Mg2GaTaN4 (Pmn21) by ML-r2SCAN, quasi-harmonic to first order => direction-averaged linear expansion coefficient αL(300 K) computed with the r2SCAN functional 4.2 10⁻⁶/K
SrLa₃MgCoCu₃ (#174) by ML-r2SCAN => average linear thermal expansion coefficient at room temperature 15.0 10⁻⁶/K
HoW2 (Fd-3m) by ML-r2SCAN, quasi-harmonic to first order => direction-averaged linear expansion coefficient αL(300 K) computed with the r2SCAN functional 5.6 10⁻⁶/K
Gd₂Fe₇N₉ (#148) by ML-r2SCAN, quasi-harmonic to first order => direction-averaged linear expansion coefficient αL(300 K) computed with the r2SCAN functional 5.7 10⁻⁶/K